{"formula": "amorphous Ta73Ba14Hf13 oxide", "xc": "ML-r2SCAN", "remark": "a learned potential made the glass", "zero-frequency dielectric constant": 18}
{"formula": "amorphous Se₀.₇₂Mg₀.₁₅As₀.₁₃", "xc": "ML-r2SCAN", "remark": "a learned potential made the glass", "zero-frequency dielectric constant": 10}
{"formula": "amorphous Ta74Hf14Si12 oxide", "xc": "ML-r2SCAN", "remark": "a learned potential made the glass", "zero-frequency dielectric constant": 16}
{"formula": "amorphous Ta₀.₅₄Ti₀.₂₃Mg₀.₁₈Sr₀.₀₅Ox", "xc": "ML-r2SCAN", "remark": "a learned potential made the glass", "zero-frequency dielectric constant": 19}
{"formula": "amorphous silicon boron oxynitride (Si₀.₈₅B₀.₁₅O₀.₉₂₃N₀.₆₆₈)", "xc": "ML-r2SCAN", "remark": "a learned potential made the glass", "zero-frequency dielectric constant": 5.4}
{"formula": "amorphous Hf49Al29Zr22 oxynitride with 52% N", "xc": "ML-r2SCAN", "remark": "a learned potential made the glass", "zero-frequency dielectric constant": 22}
{"formula": "amorphous Si56Zn28Sb16 oxide", "xc": "ML-r2SCAN", "remark": "a learned potential made the glass", "zero-frequency dielectric constant": 6.9}
{"formula": "amorphous Ge₀.₇₃W₀.₁₄Hf₀.₁₃Ox", "xc": "ML-r2SCAN", "remark": "a learned potential made the glass", "zero-frequency dielectric constant": 7.2}